trigonal Ni5Be4Si2 in P-3m1
functional: ML-DFT (r2SCAN)
estimated band gap: 0.00 eV